# Properties predicted by machine learning (not first-principles results)

formula; symmetry; method; index of refraction along c at a wavelength of 589 nm
Ca₃B₂N₄; No. 166; ML-r2SCAN shifted to the HSE06 gap; 2.08
MgCdCu₂F₈; No. 65; ML-r2SCAN+U shifted to the HSE06 gap; 1.51
AuF₃; No. 167; ML-r2SCAN shifted to the HSE06 gap; 3.48
CsSb(PO₄)₂; No. 147; ML-r2SCAN shifted to the HSE06 gap; 1.67